Estimates, from a fitted model

ML-estimated thermal conductivity κ [W/(cm K)]:
Ag2SiTe3 is 0.00408
Cd0.34Hg0.66Se is 0.0097
RbSrF$_3$ is 0.0237
PbO$_3$ is 0.0375
SrTl$_2$SnSe$_4$ is 0.00442
YNiP is 0.152
MnP4Se7 is 0.0316
Ca$_4$GdIn$_3$O$_{10}$ is 0.0213
Na$_3$Zn$_2$AsS$_5$ is 0.0104
DyP5 (space group P21/m) is 0.0446
Zn1.6Cd1.4P2 is 0.0216
ScSbRh is 0.089
NaRb$_2$GaAs$_2$ is 0.0089
HgVTe3 is 0.0057
Na2B12Se19 is 0.0327